Learned estimates of DFT results (not calculations).

Calculations on HfZrCrPt (F4̄3m, no. 216) with ML-r2SCAN yield an optical dielectric constant (real part, 633 nm) of 0.1.
Calculations on Ga₄GeBi (Pmmn, no. 59) with ML-r2SCAN yield an optical dielectric constant (real part, 633 nm) of -28.9.
Calculations on LaSnGe2 (R3) with ML-r2SCAN yield an optical dielectric constant (real part, 633 nm) of -2.1.
With ML-r2SCAN, we obtain for Co₄PtC₂ (Cmcm, no. 63) an optical dielectric constant (real part, 633 nm) of -2.4.
With ML-r2SCAN, we obtain for Sc₃Co₈Al (R3m, no. 160) an optical dielectric constant (real part, 633 nm) of -5.6.
With ML-r2SCAN, we obtain for CaIr₃ (Pm3̄m, no. 221) an optical dielectric constant (real part, 633 nm) of -22.0.
Calculations on Ti₂AuSb₃ (P4̄m2, no. 115) with ML-r2SCAN yield an optical dielectric constant (real part, 633 nm) of 8.3.
Calculations on CsPb12 (I4/mmm) with ML-r2SCAN yield an optical dielectric constant (real part, 633 nm) of -11.1.
With ML-r2SCAN, we obtain for BaAuInGe₂ (I4mm, no. 107) an optical dielectric constant (real part, 633 nm) of -3.6.
Calculations on MgRh₄Zn₂Si (Cmcm, no. 63) with ML-r2SCAN yield an optical dielectric constant (real part, 633 nm) of -0.1.
With ML-r2SCAN, we obtain for Zn₂AlGa₃ (P4̄m2, no. 115) an optical dielectric constant (real part, 633 nm) of -32.7.
With ML-r2SCAN, we obtain for Mg₁₂Zr₉BiS₃O₅ (Pmn2₁, no. 31) an optical dielectric constant (real part, 633 nm) of 2.3.
Calculations on Hf₂₂TaMn₁₄Mo (Pnma, no. 62) with ML-r2SCAN yield an optical dielectric constant (real part, 633 nm) of 1.1.
With ML-r2SCAN, we obtain for Mg₃PtAl₃Ge₂ (P6̄2m, no. 189) an optical dielectric constant (real part, 633 nm) of 13.5.
With ML-r2SCAN, we obtain for Ca₂GaIn₃ (P6₃/mmc, no. 194) an optical dielectric constant (real part, 633 nm) of -3.9.
Calculations on ScSiC₂ (P4/mmm, no. 123) with ML-r2SCAN yield an optical dielectric constant (real part, 633 nm) of -2.6.